## Cr₅B₃(001) (I4/mcm) on LiI(100) (Fm3̄m)
ML-r²SCAN+rVV10 with HSE06 band edges results
remark: this method failed a lab check
electron injection barrier: 1.47 eV

## Fm-3m HoAs(100) on Fd-3m Ge(100)
ML-r²SCAN+rVV10 with HSE06 band edges results
remark: this method failed a lab check; 4f levels left out
electron injection barrier: 0.65 eV

## Fd-3m ZrMo2(110) on R3m MoS2(0001)
ML-r²SCAN+rVV10 with HSE06 band edges results
remark: this method failed a lab check
electron injection barrier: 0.59 eV

## Au(111) (Fm3̄m) on BAs(111)B (F4̄3m)
ML-r²SCAN+rVV10 with HSE06 band edges results
remark: this method failed a lab check
electron injection barrier: 1.49 eV

## Cr₅B₃(001) (I4/mcm) on MnS(100) (Fm3̄m)
ML-r²SCAN+rVV10 with HSE06 band edges results
remark: this method failed a lab check
electron injection barrier: 1.03 eV

## Pnma PtSi(100) on C2/c CaGeO3(110)
ML-r²SCAN+rVV10 with HSE06 band edges results
remark: this method failed a lab check
electron injection barrier: 0.87 eV

## Ti(101̄0) (P6₃/mmc) on ZrO₂(001) (P4₂/nmc)
ML-r²SCAN+rVV10 with HSE06 band edges results
remark: this method failed a lab check
electron injection barrier: 0.96 eV

## TaRu(110) (P4/mmm) on BN(0001) (P6₃/mmc)
ML-r²SCAN+rVV10 with HSE06 band edges results
remark: this method failed a lab check
electron injection barrier: 2.20 eV